crystal  theory  remark  energy per unit area required to separate the layers [J/m2]
bilayer of HfBr2  ML-r2SCAN+rVV10  this method failed a lab check  0.255
bilayer of VRhTe4  ML-r2SCAN+rVV10  this method failed a lab check  0.417